Within ML-RPBE, the (21-30) surface of Y2Co12As7 (space group P-6) is found to have a DFT-RPBE adsorption energy E_ads of H of -0.78 eV.
Within ML-r²SCAN+rVV10 with HSE06 band edges, BaF2(110)/ilmenite-type CaSnO3(0001) is found to have a band offset VBM(BaF2) − VBM(CaSnO3) of -2.45 eV.
Within ML-r²SCAN+rVV10 with HSE06 band edges, the ZrTe2–single-layer InSe interface (remark: this method failed a lab check) is found to have an Ec − EF at the interface of 0.95 eV.
Within ML-r²SCAN+rVV10 with HSE06 band edges, Fm-3m LiF(100) on Pnma ScAlO3(100) is found to have a band offset VBM(LiF) − VBM(ScAlO3) of -2.73 eV.
Within ML-r²SCAN+rVV10 with HSE06 band edges, a Se interstitial in Se2S (space group P21/c, No. 14) (remark: further charges may be stable) is found to have a (+/0) level relative to the valence band maximum of 0.40 eV.
the Re(0001)–single-layer WSe2 interface was studied in ML-r²SCAN+rVV10 with HSE06 band edges (remark: this method failed a lab check), where its Ec − EF at the interface equals 0.68 eV.
BaSr6SbWO11 (space group P212121, No. 19) was studied in ML-r²SCAN, where its G equals 50 GPa.
a film of hexagonal YSi2(10-10) on Te2O5(001) was studied in ML-r²SCAN+rVV10 (remark: this method failed a lab check), where its interface separation energy equals 1.77 J/m².
Within ML-r²SCAN+rVV10, Ag4IBr2Cl (space group Pmn21) is found to have an electron band mass of 0.261 m₀.
Within ML-r²SCAN, Ag2HgSnSe4 (space group I-42m, No. 121) (remark: without LO-TO splitting) is found to have a top zone-centre optical mode of 224 1/cm.
A N vacancy in SrGeN2 (space group I-42d, No. 122) (growth conditions most conducive to defect formation) was studied in ML-r²SCAN with HSE06 band edges (remark: further charges may be stable), where its defect formation energy at mid-gap equals 1.64 eV.
Within ML-r²SCAN, Ta2Co on InP(110) is found to have an interfacial energy γ of 0.43 J/m².
Within ML-r²SCAN, Ba2C12AtF (space group P3m1) is found to have a bulk elastic modulus of 101 GPa.
NdVO4 (space group I41/amd) was studied in ML-r²SCAN, where its isotropic average of the lattice thermal conductivity tensor at 300 K without isotopic disorder (phonon Boltzmann equation, r2SCAN meta-GGA) equals 9.0 W m-1 K-1.
Within an ML model of a dielectric-dependent hybrid with spin–orbit coupling, the AgNbO3/NaSb0.75Ta0.25O3 heterojunction (substrate: CaZrO3(001)) (remark: this method failed a lab check) is found to have a band offset VBM(AgNbO3) − VBM(NaTa0.25Sb0.75O3) of 1.30 eV.
amorphous Te0.61Se0.34Ge0.05 was studied in ML-r²SCAN with HSE06's shift (remark: a learned potential made the glass; this method failed a lab check), where its estimated E_Tauc equals 0.66 eV.
RaHfS3 (space group I4/mcm) was studied in ML-r²SCAN and r²SCAN+rVV10, where its static εr equals 53.7.
Within ML-r²SCAN, Y42ScNb7In14Rh2 (space group P-62m, No. 189) is found to have an intraband plasma frequency of 1.28 eV.
amorphous Se0.38Si0.32Sb0.17Te0.13 was studied in ML-HSE06 (remark: a learned potential made the glass), where its estimated electronic gap not counting tail states equals 1.95 eV.
Within ML-r²SCAN, Pd2AgBi (space group P4/mmm, No. 123) is found to have an intraband plasma frequency of 5.60 eV.
Within an ML model of the study of a defect (r²SCAN+rVV10, against HSE06's band edges), Bi on Sb's site in Sb2Te3 (space group R-3m) (remark: further charges may be stable) is found to have a defect formation energy at mid-gap under the most favorable growth conditions of -0.01 eV.
Within ML-r²SCAN+rVV10, bilayer TaFeTe3 (remark: this method failed a lab check) is found to have a separation work of 0.334 J/m².
Within ML-r²SCAN, Pd and S on each other's sites in Pd2PtS8 (space group R-3) (charge: 0) is found to have a ΔE for site exchange of a nearby atom pair of 1.83 eV.
the SrB6 (111) surface (space group Pm-3m, No. 221) was studied in ML-RPBE, where its DFT-RPBE adsorption energy E_ads of O equals -1.21 eV.
Within ML-r²SCAN, Ca2MnPt4Sb3 (space group P-4m2, No. 115) is found to have an estimated electronic band gap of 0.00 eV.
Within ML-r²SCAN+rVV10, Al(111) on PtCoO2(01−12) (delafossite structure) (remark: this method failed a lab check) is found to have a work of interfacial separation per unit area of 2.78 J/m².
bilayer SrCl2O4 was studied in ML-r²SCAN+rVV10 (remark: this method failed a lab check), where its separation work equals 0.317 J/m².
Within ML-HSE06 with spin–orbit coupling, the InP0.25As0.75/Mg0.5Cd0.5Te heterojunction (substrate: GaAs(110)) (remark: this method failed a lab check) is found to have a band offset CBM(Cd0.5Mg0.5Te) − CBM(InAs0.75P0.25) of 0.44 eV.
the CrP2–Ga2AsP(110) interface was studied in ML-r²SCAN, where its interfacial energy γ equals 1.35 J/m².
Within ML-r²SCAN, Y3Ni2RhAs3 (space group Cmcm) is found to have an estimated electronic band gap of 0.00 eV.
an Al0.5Si0.5O0.7N0.7 gate dielectric on 3C-SiC was studied in ML-r²SCAN with hybrid band edges (remark: a learned potential made the glass; this method failed a lab check), where its band offset CBM(Al0.5Si0.5O0.7N0.7) − CBM(3C-SiC) equals 2.63 eV.
Within ML-HSE06, KZr2(AsO4)3 (space group R-3c) is found to have a high-frequency dielectric constant of 2.82.